# Approximate values from a learned model (not simulated directly)

Within an ML model of a dielectric-dependent hybrid+SOC, LaAl0.25Sc0.75O3/KTa0.5Nb0.5O3 on SrTiO3(001) (remark: this method failed a lab check) is found to have a barrier height for holes going from the first layer to the second layer of 0.16 eV.

Within an ML model of a dielectric-dependent hybrid+SOC, the junction between BaHfxGe1−xO3 (x = 0.75) and SrZrxSn1−xO3 (x = 0.25) (substrate: PrScO3(001)) (remark: this method failed a lab check) is found to have a barrier height for holes going from the first layer to the second layer of 0.26 eV.

the junction between KTaO3 and KTaO3 (substrate: KTaO3(001)) was studied in an ML model of a dielectric-dependent hybrid+SOC (remark: this method failed a lab check), where its barrier height for holes going from the first layer to the second layer equals 0.00 eV.

Within an ML model of a dielectric-dependent hybrid+SOC, β-Al0.25Ga1.75O3/β-Ga2O3 on β-Al0.5In0.5GaO3(010) (remark: this method failed a lab check) is found to have a barrier height for holes going from the first layer to the second layer of 0.03 eV.

Within an ML model of a dielectric-dependent hybrid+SOC, the junction between KTaxSb1−xO3 (x = 0.25) and SrHfO3 (substrate: SrTiO3(001)) (remark: this method failed a lab check) is found to have a barrier height for holes going from the first layer to the second layer of -0.42 eV.

Within an ML model of a dielectric-dependent hybrid+SOC, β-Al1.5Ga0.5O3/β-AlGaO3 on β-Al0.5Ga1.5O3(001) (remark: this method failed a lab check) is found to have a barrier height for holes going from the first layer to the second layer of -0.17 eV.

the junction between β-(AlxIn1−x)2O3 (x = 0.75) and β-Ga2O3 (substrate: β-Al0.75In0.5Ga0.75O3(001)) was studied in an ML model of a dielectric-dependent hybrid+SOC (remark: this method failed a lab check), where its barrier height for holes going from the first layer to the second layer equals -0.34 eV.

Within an ML model of a dielectric-dependent hybrid+SOC, the junction between PbGeO3 and BaxCa1−xZrO3 (x = 0.5) (substrate: Sr0.5Ca0.5GeO3(001)) (remark: this method failed a lab check) is found to have a barrier height for holes going from the first layer to the second layer of 1.05 eV.

Within an ML model of a dielectric-dependent hybrid+SOC, the junction between SrZrO3 and SrHfxTi1−xO3 (x = 0.5) (substrate: PbZrO3(001)) (remark: this method failed a lab check) is found to have a barrier height for holes going from the first layer to the second layer of -0.41 eV.

the junction between β-(AlxGa1−x)2O3 (x = 0.125) and β-Al0.75In0.5Ga0.75O3 (substrate: β-AlIn0.5Ga0.5O3(001)) was studied in an ML model of a dielectric-dependent hybrid+SOC (remark: this method failed a lab check), where its barrier height for holes going from the first layer to the second layer equals -0.02 eV.

the junction between β-Al0.25In0.25Ga1.5O3 and β-Al1.25In0.5Ga0.25O3 (substrate: β-Ga2O3(010)) was studied in an ML model of a dielectric-dependent hybrid+SOC (remark: this method failed a lab check), where its barrier height for holes going from the first layer to the second layer equals 0.16 eV.

Within an ML model of a dielectric-dependent hybrid+SOC, the junction between SrZrxGe1−xO3 (x = 0.25) and LaxY1−xScO3 (x = 0.5) (substrate: LaAl0.5In0.5O3(001)) (remark: this method failed a lab check) is found to have a barrier height for holes going from the first layer to the second layer of -0.06 eV.